Machine-learning estimates, not calculations

At the surrogate hybrid DFT (HSE06) level, the chromium-aluminum pair (Cr$_\text{i}$–Al$_\text{Ga}$) in wurtzite gallium(III) nitride (remark: shallow levels aren't counted) shows an E$_{CBM}$ - E(+1/0) of 0.43 eV.